Surrogate-model predictions for possibly hypothetical materials

ML-r²SCAN gives W2In2O5 (Pbca) an estimated energy band gap of 0.0 eV.

ML-r²SCAN gives MoFe3B4 (Pm) an estimated energy band gap of 0.0 eV.

ML-r²SCAN gives Hf4PdC2 (Cmcm) an estimated energy band gap of 0.0 eV.

ML-r²SCAN+rVV10 gives Y2LaTe4 (Cmcm) an estimated energy band gap of 0.0 eV.

ML-r²SCAN+U gives Sr3Tl2F8 (Cmmm) an estimated energy band gap of 4.4 eV.

ML-r²SCAN gives Au5SiSb (P4/mmm) an estimated energy band gap of 0.0 eV.

ML-r²SCAN predicts that Ga2Mg2Ba (I4/mmm) has an estimated energy band gap of 0.0 eV.

ML-r²SCAN+U predicts that Zr2Ba2O5 (P4/mmm) has an estimated energy band gap of 0.0 eV.